Estimated by a model fitted to DFT

According to ML-estimated DFT-HSE06, Ag on Hf's site next to Ta on Hf's site in monoclinic HfO2 (P21/c) has an association energy ((Ag_Hf-Ta_Hf)′′′ from Ag_Hf′′′ + Ta_Hf^{×}, positive if bound) of 0.23 eV.
At the ML-DFT-HSE06 level, substitutional aluminum on the carbon site complexed with substitutional germanium on the silicon site in 4H-SiC (P6_3mc) shows an association energy (Fermi energy at the conduction band edge, positive if bound) of -0.02 eV.